Task: estimate the ML-r2SCAN+rVV10 with HSE06 band edges result for Pd(111) on LaPO4(001) (monazite structure).
Answer: Schottky barrier height for electrons 3.96 eV

Task: estimate the ML-r2SCAN+rVV10 with HSE06 band edges result for Cu(111) on BaF2(110) (fluorite structure).
Answer: Schottky barrier height for electrons 4.08 eV

Q: What does ML-r2SCAN+rVV10 with HSE06 band edges give for CoAl(110)/Li2CO3(001)?
A: The Schottky barrier height for electrons is 4.05 eV.

Q: What does ML-r2SCAN+rVV10 with HSE06 band edges give for Nb(110)/La2O3(0001)?
A: The Schottky barrier height for electrons is 1.08 eV.

Task: estimate the ML-r2SCAN+rVV10 with HSE06 band edges result for Re(0001) on BeO(11−20) (wurtzite structure).
Answer: Schottky barrier height for electrons 5.18 eV

Task: estimate the ML-r2SCAN+rVV10 with HSE06 band edges result for TiAl(101)/Ca-terminated CaSnO3(010).
Answer: Schottky barrier height for electrons -0.05 eV

Q: What does ML-r2SCAN+rVV10 with HSE06 band edges give for Bi(0001)/La2SiO5(−101)?
A: The Schottky barrier height for electrons is 3.26 eV.

Q: What does ML-r2SCAN+rVV10 with HSE06 band edges give for Sn(100)/BiOCl(001)?
A: The Schottky barrier height for electrons is -0.08 eV.

Q: What does ML-r2SCAN+rVV10 with HSE06 band edges give for Cu(001) on BiOCl(001) (matlockite structure)?
A: The Schottky barrier height for electrons is -0.17 eV.

Task: estimate the ML-r2SCAN+rVV10 with HSE06 band edges result for Ta(110)/MgWO4(010).
Answer: Schottky barrier height for electrons 0.48 eV

Task: estimate the ML-r2SCAN+rVV10 with HSE06 band edges result for NiAl(110)/YPO4(100).
Answer: Schottky barrier height for electrons 3.42 eV

Task: estimate the ML-r2SCAN+rVV10 with HSE06 band edges result for Sb(0001) on Sn-ended CaSnO3(010) (orthorhombic perovskite structure).
Answer: Schottky barrier height for electrons 1.44 eV

Task: estimate the ML-r2SCAN+rVV10 with HSE06 band edges result for Pb(111)/BaO(001).
Answer: Schottky barrier height for electrons 1.45 eV

Task: estimate the ML-r2SCAN+rVV10 with HSE06 band edges result for Cu(001)/Y2Si2O7(110).
Answer: Schottky barrier height for electrons 2.38 eV

Q: What does ML-r2SCAN+rVV10 with HSE06 band edges give for CuAu(101)/AlN(11−20)?
A: The Schottky barrier height for electrons is 3.21 eV.

Task: estimate the ML-r2SCAN+rVV10 with HSE06 band edges result for Tl(0001)/GaPO4(01−12).
Answer: Schottky barrier height for electrons 2.37 eV